Neural-network predictions for known or invented materials.

- Ra4Ti14O23 [Cmmm]: ML-DFT (r2SCAN) elastic constant (C11) 291 GPa
- AlBePSe [Cm, No. 8]: ML-DFT (r2SCAN) total infrared intensity 1882 km/mol
- PuCs2Br5F [I4mm, No. 107]: ML-r²SCAN+rVV10 shifted to the HSE06 gap refractive index at 589 nm (across c) 1.9
- Zn8MgP2Se6 [Imm2, No. 44]: ML-r²SCAN+rVV10 cohesive energy 3.0 eV/atom